Estimated by a model fitted to DFT

Calculations on Ge_i, q = 0 in BeO (P63mc) (wurtzite) with ML-estimated HSE06 yield a migration barrier of 1.09 eV. With ML-r2SCAN, we obtain for Ba_Al–V_Al pair [-4] in AlAs (F-43m) (zinc-blende) a hopping barrier for long-range diffusion of 2.36 eV.